SrSi(AsO4)2 (C2/c) | ML-HSE | estimated spin-orbit-corrected direct band-gap energy: 5.65 eV
RhIrZn4Si2 (P-6m2) | ML-r²SCAN | Fermi-surface rms average of v_F: 10.6 ×10⁵ m/s